Yes — the room-temperature ML-estimated bulk modulus of NbSr3H6N5 is 56 GPa.

Yes — the room-temperature ML-estimated bulk modulus of Rb0.08Na1.92PdS2 (space group Cmc21) is 32.3 GPa.

Yes — the room-temperature ML-estimated bulk modulus of V2YZn3O7 is 151 GPa.

Yes — the room-temperature ML-estimated bulk modulus of Ni1.35Co0.65P is 174 GPa.

Yes — the room-temperature ML-estimated bulk modulus of Pr0.95La0.05O0.96 (space group Fm-3m) is 81 GPa.

Yes — the room-temperature ML-estimated bulk modulus of Ta0.51W0.49B is 342 GPa.

Yes — the room-temperature ML-estimated bulk modulus of Fe2OF4 is 83 GPa.